Surrogate-model predictions

Task: estimate the estimated r2SCAN+rVV10 result for the TaN-terminated TaN(11−21) (ε-TaN type)–Pt(001) interface (remark: this method has passed no lab check, and failed one on pairs that react).
Answer: work of separation 4 J/m²

Task: estimate the estimated r2SCAN+rVV10 result for P63/mmc Ti(10-10) deposited on P42/mnm MgH2(110) (remark: this method failed a lab check: work of separation).
Answer: work of separation 2.5 J/m²